{"compound": "(2-1-12) FrPdIO₆ surface", "space_group": "P312", "system": "from the bulk band edges", "method": "ML-HSE06", "VBM depth below vacuum [eV]": 7.43}